Learned estimates of DFT results:

1. HfMg₈Ti₄Nb₆N₁₉ (space group #107): ML-DFT-r2SCAN heat of formation -1.4 eV/atom